non-crystalline Si₂₁W₇Al₅.₃O₅₈N₈.₇
functional: ML-r2SCAN+rVV10
remark: a learned potential made the glass
dens.: 3.54 g cm⁻³

CdBeTe2 [Pna21], (210) surface
functional: ML-r2SCAN+rVV10
surface formation energy: 0.41 J/m^2

BaO6V3 [P1]
functional: ML-r2SCAN+U
K0: 109 GPa

Pn-3m Cu2O(111) on Pnma CaH2(100)
functional: ML-r2SCAN+rVV10 with HSE06 band edges
hole barrier from Cu2O into CaH2: 1.15 eV

BL ZnLu2S4 (SG #186)
functional: ML-r2SCAN+rVV10
remark: this method failed a lab check
W_sep: 0.361 J/m^2

La3NSi [Pm-3m], neutral N vacancy (V_N), N-rich
functional: ML-r2SCAN
ΔEf: 3.64 eV

amorphous Si43Mg26Sr17Ti14 oxide
functional: ML-r2SCAN
remark: a learned potential made the glass
static dielectric constant ε0: 9.1

radium oxide (RaO) [P6_3/mmc]
functional: ML-GW (G0W0@r2SCAN)
estimated band gap: 3.63 eV

AgGa2LiTe4 [I-4], (100)-oriented surface, from the bulk band edges
functional: ML-r2SCAN+rVV10
ionisation energy: 5.40 eV

Hf2TiN4 [Pbam], interstitial Hf
functional: ML-r2SCAN with HSE06 band edges
remark: further charges may be stable
(+/0) charge transition level above the VBM: 1.26 eV

interface of In0.375Al0.1875Ga0.4375Sb with In0.5625Ga0.4375As0.625Sb0.375, strained to GaSb (001)
functional: ML-HSE06 with spin–orbit coupling
remark: this method failed a lab check
hole barrier from In0.375Al0.1875Ga0.4375Sb into In0.5625Ga0.4375As0.625Sb0.375: 0.32 eV

C2/m AlWO4(20-1)/P3_221 SiO2(10-11) heterostructure, lattice match 2
functional: ML-r2SCAN+rVV10 with HSE06 band edges
hole barrier from AlWO4 into SiO2: 2.24 eV

As7O32SbTbY7 [P-1]
functional: ML-r2SCAN+rVV10
effective mass of electrons: 0.60 m₀

TiN(001) on BeAl2O4(101) (olivine structure)
functional: ML-r2SCAN+rVV10 with HSE06 band edges
barrier height ΦBn: 3.65 eV

NO4Ta [P2/c]
functional: ML-r2SCAN+U and HSE06
static k value: 14.2

chalcopyrite magnesium germanium diarsenide, Al dopant on a Mg site (Al_Mg)
functional: ML-r2SCAN with HSE06 band edges
remark: further charges may be stable
(+/0) charge transition level above the VBM: 1.52 eV